About these data: all values are estimated by a machine-learned model of the named method and are neither calculated nor measured. Some random noise has been added.

According to ML-r2SCAN, the interfacial dopant segregation energy for LaSn3 on SiGe(110) with Al substituting for Si at the interface (remark: an idealized interface) equals -0.9 eV.
As for palladium at an interstitial site neighboring indium-site platinum (Pd_i–Pt_In) in In1 P1, the binding energy for neutral defects (positive if bound) with ML-HSE06 comes out at 0.7 eV.
The value we adopt for the ML-HSE06 pair binding energy (isolated defects minus complex) for neutral defects of Sb on Ge's site next to interstitial C in diamond-cubic Ge (Fd-3m) is 0.7 eV.
For the work of separation (relaxed, with the impurity staying on whichever surface gives the lower energy) for Ti-terminated Mn5Si3-type Ti5Si3(10-11) covered first with 1.4e15 atoms/cm² of O and then with Ir(111) (remark: this method has passed no lab check, and failed one on pairs that react), the ML-r²SCAN+rVV10 value is 1.72 J/m².
In the ML-HSE06 description of the dopant-decorated vacancy PB2V in diamond-cubic Ge (remark: all defects neutral), the total cluster binding energy is about 1.5 eV.
Here the interfacial dopant segregation energy for Se occupying one Si site in the interfacial region of Ni3B (relaxed from COD 8102955)/Si(110) (remark: an idealized interface) is given by ML-r2SCAN as -2.36 eV.
Checked the ML-r²SCAN+rVV10 relaxed separation energy per unit area for an interface holding a sheet density of 9.2e14 N atoms per cm² between Ta(110) and rock salt-type MgO(110) (remark: this method failed a lab check: a work of adhesion's change between two substrates) and got 1.7 J/m².
